Surrogate-model predictions

We ran ML-r2SCAN+rVV10 on Fm-3m Ir(110)/P6/mmm NbAu<sub>2</sub>(11-20) and found that its ideal work of separation (W<sub>sep</sub>) is 5 J/m².
We ran ML-r2SCAN+rVV10 on Pnma SrZrO3(101) on F-43m ZnSe(100) and found that its ideal work of separation (W<sub>sep</sub>) is 1.16 J/m².
We ran ML-r2SCAN+rVV10 on Pm-3m HoHg(111)/I4/mmm WSi<sub>2</sub>(110) and found that its ideal work of separation (W<sub>sep</sub>) is 2.86 J/m².
When Ce(001)/MgSiN<sub>2</sub>(100) is calculated with ML-r2SCAN+rVV10 (remark: this method failed its lab check), the separation work is 2.13 J/m².
When Im-3m Fe(100) on Fm-3m Cu(111) is calculated with ML-r2SCAN+rVV10, the ideal work of separation (W<sub>sep</sub>) is 3.18 J/m².
When P6<sub>3</sub>/mcm Nb<sub>5</sub>N<sub>6</sub>(0001)/P6<sub>3</sub>/mmc Ti<sub>2</sub>AlN(0001) is calculated with ML-r2SCAN+rVV10, the ideal work of separation (W<sub>sep</sub>) is 2.36 J/m².
When P-31m Ta<sub>2</sub>N(10-10)/P6<sub>3</sub>/mmc Sr(0001) is calculated with ML-r2SCAN+rVV10, the ideal work of separation (W<sub>sep</sub>) is 2.18 J/m².
We ran ML-r2SCAN+rVV10 on P6<sub>3</sub>/mmc Ru(10-10)/P4<sub>2</sub>/mnm GeO<sub>2</sub>(101) (remark: this method failed a lab check: work of separation) and found that its ideal work of separation (W<sub>sep</sub>) is 2.64 J/m².
We ran ML-r2SCAN+rVV10 on I4/mcm Ta<sub>5</sub>Si<sub>3</sub>(110)/P3<sub>1</sub>21 GaPO<sub>4</sub>(10-12) (remark: this method failed a lab check: work of separation) and found that its ideal work of separation (W<sub>sep</sub>) is 2.59 J/m².
When P6<sub>3</sub>/mmc Zr(10-10)/P6/mmm YCo<sub>5</sub>(10-10) is calculated with ML-r2SCAN+rVV10, the ideal work of separation (W<sub>sep</sub>) is 4.75 J/m².
When Pmmn CuTe(001)/Fm-3m TaC(100) is calculated with ML-r2SCAN+rVV10, the ideal work of separation (W<sub>sep</sub>) is 0.88 J/m².
We ran ML-r2SCAN+rVV10 on Cmcm VB(010)/Fd-3m PrPt<sub>2</sub>(111) and found that its ideal work of separation (W<sub>sep</sub>) is 3.74 J/m².
When I-4 ZnIn<sub>2</sub>Te<sub>4</sub>(100)/F-43m InP(110) is calculated with ML-r2SCAN+rVV10, the ideal work of separation (W<sub>sep</sub>) is 0.46 J/m².
When Al(001)/Al-terminated Ti<sub>2</sub>AlC(0001) is calculated with ML-r2SCAN+rVV10 (remark: this method has passed no lab check, and failed one on pairs that react), the separation work is 2.19 J/m².
We ran ML-r2SCAN+rVV10 on Pm-3m PrB<sub>6</sub>(111)/Pnnm RuP<sub>2</sub>(001) (remark: this method failed a lab check: work of separation) and found that its ideal work of separation (W<sub>sep</sub>) is 2.23 J/m².
When Pt3Sn(111) on ZrN(001) (rock salt structure) is calculated with ML-r2SCAN+rVV10 (remark: this method has passed no lab check, and failed one on pairs that react), the separation work is 2.88 J/m².
When Fm-3m ZrC(100)/Pm-3m CuAu<sub>3</sub>(111) is calculated with ML-r2SCAN+rVV10, the ideal work of separation (W<sub>sep</sub>) is 2.18 J/m².
We ran ML-r2SCAN+rVV10 on Fm-3m Pd(111)/R-3 CaMgC<sub>2</sub>O<sub>6</sub>(10-11) (remark: this method failed a lab check: work of separation) and found that its ideal work of separation (W<sub>sep</sub>) is 0.59 J/m².
We ran ML-r2SCAN+rVV10 on P6/mmm HfB2(10-11) on Cmcm VB(010) and found that its ideal work of separation (W<sub>sep</sub>) is 5.3 J/m².
When R-3m RbTmO2(10-14) on Fm-3m ZrO2(110) is calculated with ML-r2SCAN+rVV10, the ideal work of separation (W<sub>sep</sub>) is 1.52 J/m².
When Pm-3m NbIr<sub>3</sub>(100)/Fd-3m ZrW<sub>2</sub>(100) is calculated with ML-r2SCAN+rVV10, the ideal work of separation (W<sub>sep</sub>) is 6.34 J/m².
When Pnma SrZnO<sub>2</sub>(001)/P6<sub>3</sub>/mmc K<sub>3</sub>As(0001) is calculated with ML-r2SCAN+rVV10, the ideal work of separation (W<sub>sep</sub>) is 0.54 J/m².
When Fm-3m Co<sub>2</sub>MnGe(110)/I4<sub>1</sub>/amd Sn(100) is calculated with ML-r2SCAN+rVV10, the ideal work of separation (W<sub>sep</sub>) is 2.26 J/m².
We ran ML-r2SCAN+rVV10 on P6<sub>3</sub>/mmc Mg(10-11)/R-3m KYS<sub>2</sub>(10-14) (remark: this method failed a lab check: work of separation) and found that its ideal work of separation (W<sub>sep</sub>) is 0.51 J/m².
When P4/mmm NbRu(101) on P63/mmc VP(10-10) is calculated with ML-r2SCAN+rVV10, the ideal work of separation (W<sub>sep</sub>) is 3.8 J/m².
When Im-3m Fe(100)/Im-3m Nb(111) is calculated with ML-r2SCAN+rVV10, the ideal work of separation (W<sub>sep</sub>) is 4.5 J/m².
When Fm-3m Cu(111)/Pm-3m ScRh<sub>3</sub>(110) is calculated with ML-r2SCAN+rVV10, the ideal work of separation (W<sub>sep</sub>) is 3.45 J/m².
When I4/mcm Zr<sub>2</sub>Si(001)/P-4m2 HgCdTe<sub>2</sub>(001) [zincblende (100)] is calculated with ML-r2SCAN+rVV10 (remark: this method failed a lab check: work of separation), the ideal work of separation (W<sub>sep</sub>) is 2.19 J/m².
When Pmmn TaNi<sub>3</sub>(010)/F-43m AlSb(110) is calculated with ML-r2SCAN+rVV10 (remark: this method failed a lab check: work of separation), the ideal work of separation (W<sub>sep</sub>) is 3.05 J/m².
We ran ML-r2SCAN+rVV10 on R-3m CsICl<sub>2</sub>(10-11)/F-43m DyNiSb(110) and found that its ideal work of separation (W<sub>sep</sub>) is 1.63 J/m².
When I4<sub>1</sub>/amd TbPO<sub>4</sub>(110)/P4/nmm BaHfN<sub>2</sub>(001) is calculated with ML-r2SCAN+rVV10, the ideal work of separation (W<sub>sep</sub>) is 0.7 J/m².
When I41/amd YSi2(001) on Pm-3m SrTl(110) is calculated with ML-r2SCAN+rVV10, the ideal work of separation (W<sub>sep</sub>) is 1.54 J/m².